Within ML-DFT-r2SCAN, Y3Pd2Au(11-2) [P21/m, no. 11] is found to have a meta-GGA (r2SCAN) adsorption energy for *S of -3.1 eV.
Within ML-DFT-r2SCAN, the (110) surface of YZn2MoO6 [P4/nmm] is found to have a meta-GGA (r2SCAN) adsorption energy for *Cl of -1.4 eV.
Ni7SiAs2P2(100) [I4/mmm, no. 139] was studied in ML-DFT-r2SCAN, where its meta-GGA (r2SCAN) adsorption energy for *H equals -0.5 eV.
Within an ML model of the study of adsorption in HSE06 (starting from r2SCAN's structures), C2H5CuO4P(100) [P21/c, no. 14] is found to have a HSE06-calculated fluorine adsorption energy ΔE_F of 1.2 eV.